Within ML-r2SCAN, ordered GdAu₂Sn₀.₅Ge₁.₅ [P4̄m2] is found to have a dielectric loss factor ε″ at 633 nm wavelength of 23.6.

Within ML-r2SCAN, Ni₂YSi₂ [I4/mmm] is found to have a dielectric loss factor ε″ at 633 nm wavelength of 9.1.

GaNi₂W [P4/mmm] was studied in ML-r2SCAN, where its dielectric loss factor ε″ at 633 nm wavelength equals 17.9.

IrSc₆Te₂ [P6̄2m] was studied in ML-r2SCAN, where its dielectric loss factor ε″ at 633 nm wavelength equals 14.5.

Mn₂Y₉BaO₁₁ [R3] was studied in ML-r2SCAN+rVV10, where its dielectric loss factor ε″ at 633 nm wavelength equals 4.8.

Within ML-r2SCAN+rVV10, La8BiP3Te4 [R-3m] is found to have a dielectric loss factor ε″ at 633 nm wavelength of 2.7.

Within ML-r2SCAN, AlHfPt₂ [Pnma] is found to have a dielectric loss factor ε″ at 633 nm wavelength of 21.8.

Eu4Y2O [I4/mmm] was studied in ML-r2SCAN+rVV10, where its dielectric loss factor ε″ at 633 nm wavelength equals 11.9.

Within ML-r2SCAN, AuSnGa₃ZnZr₃ [P6̄2m] is found to have a dielectric loss factor ε″ at 633 nm wavelength of 23.7.

YInAg [P-31m] was studied in ML-r2SCAN, where its dielectric loss factor ε″ at 633 nm wavelength equals 16.0.

Within ML-r2SCAN, LaOCuSn [F4̄3m] is found to have a dielectric loss factor ε″ at 633 nm wavelength of 9.2.

Rh₂NiHf [Imma] was studied in ML-r2SCAN, where its dielectric loss factor ε″ at 633 nm wavelength equals 20.7.

CrTaV₂ [Immm] was studied in ML-r2SCAN, where its dielectric loss factor ε″ at 633 nm wavelength equals 26.0.

Sc2InCu9TcOs3 [R3m] was studied in ML-r2SCAN, where its dielectric loss factor ε″ at 633 nm wavelength equals 28.0.

Within ML-r2SCAN, Rh₁₅Cu₂Co₉FeSc₃ [Pm] is found to have a dielectric loss factor ε″ at 633 nm wavelength of 30.8.

Au₂NiMgB [P4/mmm] was studied in ML-r2SCAN, where its dielectric loss factor ε″ at 633 nm wavelength equals 17.7.